Source of all values: a machine-learned model estimating the named method's output, not calculations or measurements. Some random noise has been added.

For an interface holding a sheet density of 1.0e15 oxygen atoms per cm² between Be(0001) and B-terminated TaB2(0001) (aluminium diboride type) (remark: this method has passed no lab check, and failed one on pairs that react), the impurity-modified work of separation expected from estimated r2SCAN+rVV10 is 1.7 J/m^2.
Applied to the a-Zr0.6Tm0.4O1.54N0.17/Si(001) heterointerface hosting an extra iron atom between lattice sites (remark: an idealized interface; a learned potential made the glass), estimated r²SCAN gives the bulk-to-interface segregation energy as -1.8 eV.
Entry for substitutional Na on the Si site adjacent to substitutional Ga on the Si site in zincblende SiC: estimated HSE binding energy for neutral pair from neutral constituents (isolated defects minus complex) = 0.1 eV.
For a system consisting of an interface between a-Al0.5Ca0.5O0.91N0.23 and Si3Ge(001) containing substitutional antimony (remark: an idealized interface; a learned potential made the glass), the estimated r²SCAN dopant segregation energy (positive if the dopant prefers the semiconductor interior to every interface site) is about -0.5 eV.
Estimated work of adhesion (energy per area to part the interface into relaxed surfaces, leaving the impurity where the energy is lower) for Pb(111) on NbB(010) (CrB type) with boron at 0.55 monolayer coverage where the two meet (remark: this method has passed no lab check, and failed one on pairs that react) (estimated r2SCAN+rVV10): 1.94 J/m^2.
If estimated HSE is used for the Mg2Al2V complex in Si, the resulting total binding energy (fully separated minus clustered, neutral charge states throughout) is 5.7 eV.
